Estimates for ideal, clean interfaces

V-terminated A15-type V3Si(001) with a Ca(111) overlayer; ML-r²SCAN+rVV10 (remark: this method has passed no lab check, and failed one on pairs that react); work of separation: 2.12 J m-2
Nb(110) on HfC(001) (rock salt structure); ML-r²SCAN+rVV10 (remark: this method has passed no lab check, and failed one on pairs that react); work of separation: 3.3 J m-2
tetragonal K2PdCl4(111) with a β′-NbRu(110) overlayer; ML-r²SCAN+rVV10 (remark: this method failed a lab check: work of separation); work of separation: 1.92 J m-2
rhombohedral MgPSe3(0001) with a body-centered tetragonal In(110) overlayer; ML-r²SCAN+rVV10 (remark: this method failed a lab check: work of separation); work of separation: 0.32 J m-2
R-3m Sb2Te3(0001) on R-3c AlF3(10-11); ML-r²SCAN+rVV10; work of separation: 0.21 J m-2
monoclinic ScNbO4(010) with a tetragonal MnIr(101) overlayer; ML-r²SCAN+rVV10 (remark: this method failed a lab check: work of separation); work of separation: 1.34 J m-2
monoclinic Lu2WO6(001) with a bcc W(110) overlayer; ML-r²SCAN+rVV10 (remark: this method failed a lab check: work of separation); work of separation: 2.54 J m-2
orthorhombic CaH2(001) with a tetragonal TiAl3(101) overlayer; ML-r²SCAN+rVV10 (remark: this method failed a lab check: work of separation); work of separation: 1.2 J m-2
orthorhombic CoGe2(110) with a hexagonal ScB2(0001) overlayer; ML-r²SCAN+rVV10; work of separation: 4.28 J m-2
rhombohedral SrNiF6(11-20) with a CrB-type TaB(010) overlayer; ML-r²SCAN+rVV10 (remark: this method failed a lab check: work of separation); work of separation: 5.24 J m-2
brownmillerite Ba2In2O5(100) with a fcc Ag(111) overlayer; ML-r²SCAN+rVV10 (remark: this method failed a lab check: work of separation); work of separation: 1.11 J m-2
D03 Fe3Si(111) with a cubic TiW(111) [bcc (111)] overlayer; ML-r²SCAN+rVV10; work of separation: 4.67 J m-2
R-3m SrSn2As2(0001) on Fm-3m Pd(111); ML-r²SCAN+rVV10; work of separation: 2.25 J m-2
P6/mmm YbSi2(11-20) on P6/mmm YGa2(11-20); ML-r²SCAN+rVV10; work of separation: 2.53 J m-2
scheelite-type PbWO4(101) with a Ca(001) overlayer; ML-r²SCAN+rVV10 (remark: this method failed a lab check: a work of adhesion's change between two substrates); work of separation: 1.19 J m-2
Fm-3m MgO(100) on Pcca BiGaO3(001); ML-r²SCAN+rVV10; work of separation: 0.55 J m-2
Pd(111) on CoSi(001) (FeSi structure); ML-r²SCAN+rVV10 (remark: this method has passed no lab check, and failed one on pairs that react); work of separation: 3.81 J m-2
Fm-3m Co2FeSi(110) on Pnma MoO3(100); ML-r²SCAN+rVV10 (remark: this method failed a lab check: work of separation); work of separation: 1.76 J m-2
cubic CdS(100) with a hexagonal Be(0001) overlayer; ML-r²SCAN+rVV10 (remark: this method failed a lab check: work of separation); work of separation: 1.6 J m-2
spinel-type MgAl2O4(001) with a Ni(001) overlayer; ML-r²SCAN+rVV10 (remark: this method failed a lab check: a work of adhesion's change between two substrates); work of separation: 1.2 J m-2
C2/m NbAs2(001) on P42/mnm SnO2(100); ML-r²SCAN+rVV10 (remark: this method failed a lab check: work of separation); work of separation: 2.82 J m-2
P-3m1 Ni2In3(0001) on Pnma HfSi(001); ML-r²SCAN+rVV10; work of separation: 2.21 J m-2
cubic GaN(110) with an orthorhombic BaSiO3(001) overlayer; ML-r²SCAN+rVV10; work of separation: 1.32 J m-2
spinel MgSc2S4(100) with a cubic HoTl(110) overlayer; ML-r²SCAN+rVV10 (remark: this method failed a lab check: work of separation); work of separation: 1.43 J m-2